ML-r²SCAN predicts that a neutral missing O atom (V$_\text{O}$) in Pb$_{2}$Mo$_{3}$SeO$_{7}$ (R3m) (O-rich) has a defect formation energy of 4.29 eV.
ML-r²SCAN gives a neutral missing Cr atom (V$_\text{Cr}$) in Cr$_{2}$InLu$_{3}$ (P6$_{3}$/mmc) (Cr-rich) a defect formation energy of 0.94 eV.
ML-r²SCAN+rVV10 gives a neutral missing S atom (V$_\text{S}$) in HgPoS$_{2}$ (R-3m) (S-rich) a defect formation energy of 0.79 eV.
ML-r²SCAN gives a neutral Tm vacancy in TmCu2Ge2 (I4/mmm) (Tm-rich) a defect formation energy of 3.81 eV.
ML-r²SCAN predicts that a neutral missing N atom (V$_\text{N}$) in RuCr$_{2}$N (R3m) (N-rich) has a defect formation energy of 2.20 eV.
ML-r²SCAN gives a neutral missing P atom (V$_\text{P}$) in Li$_{2}$TiP (I4$_{1}$/amd) (P-rich) a defect formation energy of 4.29 eV.
ML-r²SCAN gives a neutral missing Sr atom (V$_\text{Sr}$) in Pd$_{5}$SrP$_{2}$ (Immm) (Sr-rich) a defect formation energy of 3.70 eV.
ML-r²SCAN predicts that a neutral missing Y atom (V$_\text{Y}$) in MgCu$_{7}$Y$_{8}$O$_{20}$ (P1) (Y-rich) has a defect formation energy of 11.54 eV.
ML-r²SCAN gives a neutral missing N atom (V$_\text{N}$) in Ti$_{4}$KN$_{5}$ (R-3m) (N-rich) a defect formation energy of 2.73 eV.
ML-r²SCAN+rVV10 predicts that a neutral missing S atom (V$_\text{S}$) in Ge$_{4}$Se$_{3}$S (P-1) (S-rich) has a defect formation energy of 2.54 eV.
ML-r²SCAN+rVV10 gives a neutral missing Ag atom (V$_\text{Ag}$) in NaZnCuAgTe$_{4}$ (I-4) (Ag-rich) a defect formation energy of 0.75 eV.
ML-r²SCAN+rVV10 gives a neutral missing Ge atom (V$_\text{Ge}$) in Se$_{2}$GeS$_{2}$ (C2/m) (Ge-rich) a defect formation energy of 2.18 eV.
ML-r²SCAN gives a neutral missing F atom (V$_\text{F}$) in gadolinium oxyfluoride (Fddd) (F-rich) a defect formation energy of 6.66 eV.
ML-r²SCAN gives a neutral missing O atom (V$_\text{O}$) in Ga$_{2}$O$_{2}$NCl$_{5}$ (P-31m) (O-rich) a defect formation energy of 2.10 eV.
ML-r²SCAN gives a neutral S vacancy in PaNbS5 (Cc) (S-rich) a defect formation energy of 0.91 eV.
ML-r²SCAN gives a neutral missing Pt atom (V$_\text{Pt}$) in Pt$_{2}$Cu (P6$_{3}$/mmc) (Pt-rich) a defect formation energy of 1.11 eV.
ML-r²SCAN+rVV10 predicts that a neutral Te vacancy in YBiTe3 (R3m) (Te-rich) has a defect formation energy of 2.15 eV.
ML-r²SCAN predicts that a neutral missing O atom (V$_\text{O}$) in Ti$_{3}$Tl$_{2}$La$_{2}$O$_{12}$ (Pc) (O-rich) has a defect formation energy of 1.72 eV.
ML-r²SCAN predicts that a neutral missing S atom (V$_\text{S}$) in Zr$_{4}$AlN$_{2}$S (P-6m2) (S-rich) has a defect formation energy of 3.83 eV.
ML-r²SCAN predicts that a neutral P vacancy in MnSi3P5 (P1) (P-rich) has a defect formation energy of 2.22 eV.
ML-r²SCAN gives a neutral missing Sb atom (Va$_\text{Sb}$) in V$_{3}$CSb$_{2}$ (Immm) (Sb-rich) a defect formation energy of 1.39 eV.
ML-r²SCAN gives a neutral missing Sb atom (V$_\text{Sb}$) in Ta$_{3}$SbSe$_{6}$ (P6$_{3}$22) (Sb-rich) a defect formation energy of 0.13 eV.
ML-r²SCAN predicts that a neutral missing C atom (V$_\text{C}$) in Ti$_{4}$GeC$_{2}$Sb (Cmmm) (C-rich) has a defect formation energy of 2.49 eV.
ML-r²SCAN gives a neutral missing N atom (V$_\text{N}$) in Nb$_{2}$TaSc$_{3}$Hf$_{6}$N$_{12}$ (P2/m) (N-rich) a defect formation energy of 1.96 eV.
ML-r²SCAN predicts that a neutral missing O atom (V$_\text{O}$) in LiNaO (P4/nmm) (O-rich) has a defect formation energy of 6.35 eV.
ML-r²SCAN gives a neutral missing Ta atom (V$_\text{Ta}$) in W$_{2}$TaC$_{2}$N (Amm2) (Ta-rich) a defect formation energy of 5.65 eV.
ML-r²SCAN predicts that a neutral missing P atom (V$_\text{P}$) in Cu$_{7}$PS$_{6}$ (P2$_{1}$3) (P-rich) has a defect formation energy of 2.63 eV.
ML-r²SCAN gives a neutral missing Ta atom (V$_\text{Ta}$) in Ta$_{2}$Hf$_{3}$C$_{5}$ (Immm) (Ta-rich) a defect formation energy of 5.15 eV.
ML-r²SCAN gives a neutral missing Sr atom (V$_\text{Sr}$) in AlSr$_{3}$P$_{3}$ (Cmce) (Sr-rich) a defect formation energy of 4.76 eV.
ML-r²SCAN gives a neutral missing Pd atom (V$_\text{Pd}$) in Sn$_{2}$Pd$_{2}$Zr (P2$_{1}$/m) (Pd-rich) a defect formation energy of 1.35 eV.
ML-r²SCAN gives a neutral O vacancy in Bi17Sc6GaO36 (P1) (O-rich) a defect formation energy of 3.32 eV.
ML-r²SCAN predicts that a neutral missing Ge atom (V$_\text{Ge}$) in Zr$_{5}$GePd$_{3}$ (P6$_{3}$/mcm) (Ge-rich) has a defect formation energy of 2.78 eV.